Surrogate-model predictions:

ZnAlGeN₃ in No. 113 by ML-HSEsol => enthalpy of formation -0.71 eV per atom
Zr₃GaB₈ in No. 191 by ML-DFT-r2SCAN => intraband plasma frequency 4.40 eV
H in Pt at 600 K by ML-DFT-r2SCAN => grain boundary segregation free energy -0.14 eV
AlZr₄N₃ in No. 194 by ML-r2SCAN+rVV10 => enthalpy of formation -1.66 eV per atom